C1 Mo2 S2 (#166) was studied in ML-r2SCAN+rVV10, where its bulk elastic modulus equals 88 GPa. The (0001) surface of YZn5 (P-62m) was studied in ML-RPBE, where its ΔE_O (RPBE) equals -1.41 eV. CoAl(110) deposited on rock salt-structured KBr(001) was studied in ML-r2SCAN+rVV10 (remark: this method failed a lab check), where its work of separation equals 0.33 J/m^2. Within ML-r2SCAN+rVV10 on a learned potential's paths, S vacancy hopping in Ac1 As1 S1 Sc1 (#160) (path: the easiest) is found to have a migration energy of 2.80 eV. Within ML-DFT-r2SCAN, La4 O13 Si4 (#7) (T = 300 K) is found to have an isotope-pure lattice thermal conductivity (LTC) of 1.55 W/(m K). Within ML-HSE06 + SOC, an In0.875Al0.125As0.0625P0.9375/GaAs1−xSbx (x = 0.4375) heterostructure (substrate: In0.375Ga0.625As(001)) (remark: this method failed a lab check) is found to have a conduction band lineup (GaAs0.5625Sb0.4375 measured from In0.875Al0.125As0.0625P0.9375) of 0.03 eV. Within ML-DFT-r2SCAN, Ag2 Li1 Sb1 Se4 (#121) is found to have an estimated VBM–CBM gap of 0.36 eV. Ho2 O2 S2 Se1 Te1 Y2 (#6) was studied in ML-r2SCAN+rVV10, where its modulus of rigidity (G) equals 38.0 GPa. Within ML-HSE06 + SOC, a GaSb/Zn0.9375Cd0.0625S0.8125Te0.1875 heterostructure (substrate: In0.3Ga0.7As(110)) (remark: this method failed a lab check) is found to have a conduction band lineup (Zn0.9375Cd0.0625S0.8125Te0.1875 measured from GaSb) of -0.12 eV. The neutral O vacancy (VO) in Ca3 O4 Rb2 (#15) (in the oxygen-rich limit) was studied in ML-DFT-r2SCAN, where its defect formation enthalpy ΔHf equals 5.99 eV. Ga2 O4 Ra1 (#40) was studied in ML-DFT-r2SCAN (remark: without LO-TO splitting), where its highest-frequency Γ mode without LO–TO splitting equals 795 cm-1. Within ML-DFT-r2SCAN, Fe1 Ge1 Sc2 (#11) is found to have a formation energy per atom of -0.47 eV/atom.